Estimates from a network trained on simulations for materials that may not exist.

rhombohedral Rb2Ti(IO3)6 (R-3); ML-DD-r2SCANH with spin-orbit coupling; predicted Eg: 4.97 eV
orthorhombic Ag2BiGaS4 (Pmn21); ML-r2SCAN+rVV10, quasi-harmonic to first order; direction-averaged linear expansion coefficient αL(300 K) computed with the r2SCAN functional: 7.3 ×10⁻⁶ K⁻¹
trigonal TlGa(SO4)2 (P321); ML-r2SCAN+U; G-modulus: 24.5 GPa
melt-quenched amorphous 40.8Al2O3·40HfO2·19.2Ta2O5; ML-r2SCAN+rVV10 (remark: a learned potential made the glass); modulus of elasticity: 137 GPa
O in Cu at 750 K; ML-r²SCAN; ΔG_seg (bulk → GB): -0.81 eV
rhombohedral Y2Co15Ga2 (R-3m); ML-r²SCAN; ΔHf: -0.12 eV/atom
rhombohedral Pt2BSb7F24 (R3m), (01-11) facet; ML-r2SCAN+rVV10; surface formation energy: 0.24 J/m^2
Ag(001) on BeO(10−10) (wurtzite structure); ML-r2SCAN+rVV10 (remark: this method failed a lab check); ideal work of separation (W_sep): 0.56 J/m^2
KTaO3/LaAl0.25In0.75O3 on SrZrO3(001); an ML model of a dielectric-dependent hybrid + SOC (remark: this method failed a lab check); CBO (LaAl0.25In0.75O3 relative to KTaO3): 1.67 eV
Rh2Sn on InAlP2(110); ML-r2SCAN with HSE06 band edges (remark: this method failed a lab check); φBn: 1.14 eV
rhombohedral RbYCr4In2S11 (R3); ML-r2SCAN, quasi-harmonic to first order; direction-averaged linear expansion coefficient αL(300 K) computed with the r2SCAN functional: 10.6 ×10⁻⁶ K⁻¹
tin in gold at 650 K; ML-r²SCAN; ΔG_seg (bulk → GB): -0.33 eV